A fitted model's guesses (not calculations):

Q: What does ML-r²SCAN+rVV10 with HSE06 band edges give for a film of R-3m SrCN2 (01-12) on Imma Zn2SnO4 (100) [spinel (110)], coincidence cell 2?
A: The valence offset (film less substrate) is 1.0 eV.

Task: estimate the ML-HSE06 result for a Sm3Ca3SbSi2O14(001) slab (P-1) (from the bulk band edges) (remark: 4f levels left out).
Answer: ionization energy 6.8 eV

Task: estimate the ML-r²SCAN result for LaTlO3 (P2_1/m).
Answer: mean lattice thermal conductivity with one isotope of each element at 300 K by the Boltzmann equation in r2SCAN 6 W/(m K)

Task: estimate the ML-r²SCAN result for Pt2Cu17 (R-3m).
Answer: bulk modulus 174 GPa

Q: What does ML-r²SCAN with hybrid band edges give for a film of Si0.8Al0.2O1.63N0.18 on GaN (remark: a learned potential made the glass; this method failed a lab check)?
A: The electron barrier is 3.8 eV.

Task: estimate the ML-r²SCAN result for AgC4N3 (Ima2).
Answer: electronic permittivity by r2SCAN 3.2

Q: What does ML-r²SCAN give for crystalline ScTiN2 on amorphous Al2O3 (remark: a learned potential made the glass)?
A: The unrelaxed work of separation is 1.3 J/m².

Task: estimate the ML-r²SCAN result for Al3Ti17Si2C9 (I4/mmm).
Answer: plasma frequency 2.2 eV

Task: estimate the ML-HSE06+SOC result for the GaAs1−xPx (x = 0.875)/InxGa1−xAs (x = 0.125) heterojunction grown on Ge(110) (remark: this method failed a lab check).
Answer: hole barrier from the first layer into the second -0.4 eV

Task: estimate the ML-r²SCAN with hybrid band edges result for amorphous Lu2O3 on monolayer MoTe2 (remark: a learned potential made the glass; this method failed a lab check).
Answer: electron barrier 2.6 eV

Task: estimate the ML-r²SCAN result for InAu6Ti2 (C2/m).
Answer: plasma frequency 2.8 eV

Q: What does ML-r²SCAN give for NiNb3Ta6 (P2_1/m)?
A: The formation energy is 0.0 eV/atom.

Q: What does ML-HSE06 give for a N-for-Te substitution (NTe) in GaCuTeSe (Cc) (remark: further charges may be stable)?
A: The transition level above valence band (0/-1) is 0.0 eV.

Task: estimate the ML-r²SCAN+U and HSE06 result for Sr3LaCoO6 (R-3c).
Answer: static dielectric constant 15

Q: What does ML-r²SCAN with HSE06 band edges give for ZrNi3 on c-BN(110) (remark: this method failed a lab check)?
A: The electron barrier is 3.0 eV.

Task: estimate the ML-r²SCAN+rVV10 with HSE06 band edges result for a vacancy on the S sublattice (VS) in MoInAuS4 (P2_1/c) (remark: further charges may be stable).
Answer: transition level above valence band (0/-1) 1.1 eV

Q: What does ML-r²SCAN+rVV10 with HSE06 band edges give for Fd-3m NdMg2(100) on Pnna GeAsSe(001) (remark: this method failed a lab check; 4f levels left out)?
A: The electron barrier is 1.2 eV.

Task: estimate the ML-r²SCAN+rVV10 result for amorphous Te30Ge19Si8Se43 (remark: a learned potential made the glass).
Answer: density 4.5 g/cm³

Q: What does an ML model of the study of adsorption in HSE06+D4 (starting from r²SCAN's structures) give for a Nb12O29(001) slab (C2/m)?
A: The adsorption energy of CO by HSE06+D4 is -0.7 eV.

Task: estimate the ML-r²SCAN+rVV10 result for single-layer PtSe2 contacted by Ag (100).
Answer: unrelaxed work of separation 0.9 J/m²

Task: estimate the ML-r²SCAN+rVV10 with HSE06 band edges result for monolayer HfS2 on AuIn2(111) (remark: this method failed a lab check).
Answer: electron barrier 0.3 eV

Q: What does ML-r²SCAN+rVV10 with HSE06 band edges give for Fe (110) bonded to LaOBr (001)?
A: The electron barrier is 1.3 eV.

Q: What does ML-r²SCAN+rVV10 give for amorphous Ge16In6Te39Se39 (remark: a learned potential made the glass)?
A: The Young's modulus is 19 GPa.

Task: estimate the ML-GW (G₀W₀@r²SCAN) result for Yb2Sr3B4O12 (P-1).
Answer: predicted band gap 4.6 eV

Task: estimate the ML-r²SCAN result for a neutral Y vacancy in Y2ZnGe (P21/m) (Y-rich).
Answer: formation energy 3.2 eV

Task: estimate the ML-r²SCAN result for the (11-20) surface of LiIn7Nb8F48 (R-3).
Answer: ionization energy 7.2 eV

Task: estimate the ML-r²SCAN result for CuCo2Cr2Zr2La2 (Amm2).
Answer: bulk modulus 74 GPa

Q: What does ML-HSE06 give for a NpTlF5(123) slab (Immm) (from the bulk band edges)?
A: The ionization energy is 7.5 eV.

Q: What does ML-r²SCAN+U+rVV10 give for Ag2Mn3Ca3I8Br6 (P-1)?
A: The predicted band gap is 3.1 eV.

Q: What does ML-r²SCAN give for amorphous SiO2/HfO2 with a mixed-oxide dipole layer (75% Pr, 25% Nd) (remark: a learned potential made the glass; this method failed a lab check; the HfO2 is largely crystalline)?
A: The threshold shift is -0.61 V.

Task: estimate the ML-HSE06 result for a Tb antisite on the Hf site (TbHf) in Hf2Tb2O5S2 (I4/mmm) (remark: further charges may be stable; 4f levels left out).
Answer: transition level above valence band (0/-1) 0.1 eV

Task: estimate the ML-r²SCAN result for CuBS2 (P-4m2) (temperature: 300).
Answer: mean lattice thermal conductivity with one isotope of each element at 300 K by the Boltzmann equation in r2SCAN 19 W/(m K)